Values estimated by a neural network for known or invented materials:

ML-r2SCAN run on Ce8Sn3Sb3Mo2 [I-43m] finished: E_coh per atom = 4.60 eV atom⁻¹
ML-r2SCAN run on MgZnS4 [Pna21] finished: intensity of the strongest IR band = 247 km/mol
ML-r2SCAN run on La6Mg4Zr2Zn21Pd7 [R3] finished: ε″ (interband, 3 eV) = 10.9
ML-r2SCAN run on Ba3ZnGe2 [Pnma] finished: elastic modulus c12 = 16 GPa
ML-r2SCAN run on PtBe12 [I4/mmm], neutral Be vacancy (V_Be), Be-rich limit finished: ΔE_f without atomic relaxation = 1.03 eV
ML-r2SCAN run on HfCuO [P4/nmm] finished: elastic modulus c13 = 106 GPa
ML-r2SCAN+rVV10 run on Ge10Ga5Se4 [I4/mcm] finished: reflectance at 650 nm = 42.7 %
ML-r2SCAN+rVV10 run on Ag3In2BSe6 [C2] finished: band gap pressure coefficient = 35 meV/GPa
ML-r2SCAN run on Y4Te [Cmce] finished: phonon contribution to the Helmholtz free energy (T = 600 K) = -213 meV per atom
ML-r2SCAN run on MgPdLa2 [Cmcm] finished: volume per atom = 27.9 Å^3/atom
ML-r2SCAN+rVV10 run on CuZn (110) on corundum-type In2O3 (0001) finished: separation between the metal and substrate slabs = 1.98 Å
ML-r2SCAN+U shifted to the HSE06 gap run on SrCo2P2O8 [I41cd] finished: real part of the refractive index for E ∥ c at 589 nm = 1.72